non-crystalline SiO2-Ta2O5-Al2O3 (molar ratio 59.2:20.4:20.4) by ML-r2SCAN (remark: a learned potential made the glass) → predicted gap with tail states 3.76 eV
non-crystalline Al2O3-SiO2-La2O3 (molar ratio 35.3:52.9:11.8) by ML-HSE06 (remark: a learned potential made the glass) → predicted gap with tail states 5.56 eV
non-crystalline Te47Ge32As21 by ML-r²SCAN+D3 (remark: a learned potential made the glass) → predicted electronic gap not counting tail states 0.99 eV
non-crystalline Si0.59Sc0.26La0.15O1.15N0.43 by ML-r2SCAN (remark: a learned potential made the glass) → predicted gap with tail states 3.30 eV
non-crystalline Te53As30Ge11S6 by ML-r²SCAN+D3 (remark: a learned potential made the glass) → predicted electronic gap not counting tail states 1.06 eV
non-crystalline Sb46Si27Se27 by ML-HSE06 (remark: a learned potential made the glass) → predicted electronic gap not counting tail states 1.50 eV
non-crystalline Ga2O3-Al2O3 (31 mol% Al2O3, balance Ga2O3) by ML-r2SCAN (remark: a learned potential made the glass) → predicted gap with tail states 3.34 eV
amorphous Ge19Ti17Se64 by ML-r²SCAN+D3 (remark: a learned potential made the glass) → predicted electronic gap not counting tail states 1.54 eV
non-crystalline Si0.61Ti0.39O1.45N0.36 by ML-r2SCAN (remark: a learned potential made the glass) → predicted gap with tail states 2.16 eV
non-crystalline Si0.81La0.19O1.58N0.22 by ML-HSE06 (remark: a learned potential made the glass) → predicted gap with tail states 4.89 eV
amorphous Al27Ta25Sr25Si23 oxide by ML-r2SCAN (remark: a learned potential made the glass) → predicted gap with tail states 4.13 eV
amorphous As33Sb7Se30Te30 by ML-r²SCAN+D3 (remark: a learned potential made the glass) → predicted electronic gap not counting tail states 1.24 eV